Approximate values from a learned model for real and hypothetical materials:

Within ML-r2SCAN, LaRu2 on AlGaAs2(001) is found to have a specific interfacial energy of -1.28 J/m^2.
Within ML-r2SCAN, Ga3Nb3Ti9N11 in P3m1 is found to have a Drude plasma energy ħΩ_p of 3.25 eV.
Within ML-r2SCAN+rVV10, Pb3BiTl4Ba2I11 in C2/m is found to have a K0 of 18.8 GPa.
Within ML-r2SCAN, GaPd3Sr2Ge4 in P-4m2 is found to have a heat of formation of -0.65 eV per atom.
SnZr15Y16O56 in R-3m was studied in ML-HSE06, where its predicted bandgap equals 4.42 eV.
W13V2N14 in P4/mbm was studied in ML-r2SCAN, where its K0 equals 365 GPa.
The Si_P + P_Si antisite pair in CdSiP2 in I-42d (charge: 0) was studied in ML-r2SCAN, where its formation energy of a pair of neighbouring anti-site defects equals 1.91 eV.
Within ML-r2SCAN+rVV10, amorphous Te79Si21 oxynitride with 16% N (remark: a learned potential made the glass) is found to have a Young modulus of 50.6 GPa.
ordered BaIn0.5Ga0.5 in Amm2 was studied in ML-r2SCAN, where its heat of formation equals -0.48 eV per atom.
SnHf2KC2O2 in R-3m was studied in ML-r2SCAN, where its predicted bandgap equals 0.00 eV.
Within an ML model of the study of adsorption in HSE06 (starting from r2SCAN's structures), the (22-1) facet of Ho2Sm3As15S30 in P2 is found to have a HSE06 adsorption energy of OH of 0.19 eV.
Within ML-r2SCAN+U, C2CrO5B in Pbam is found to have a modulus of rigidity of 34.5 GPa.